Surrogate-model predictions

| Compound | Theory | Remark | Work of separation [J/m²] |
|---|---|---|---|
| CuAlTe₂(110) covered by TaN(101̄0) (P6̄m2) | ML-predicted r2SCAN+rVV10 | this method failed a lab check: work of separation | 0.68 |
| C2/m TaSb2(20-1) on Cmcm NbB(111) | ML-predicted r2SCAN+rVV10 | - | 2.3 |
| P6/mmm ZrB2(0001) on Fm-3m Ir(110) | ML-predicted r2SCAN+rVV10 | - | 6.51 |
| LaGaO₃(100) covered by Ta(110) | ML-predicted r2SCAN+rVV10 | this method failed a lab check: work of separation | 2.89 |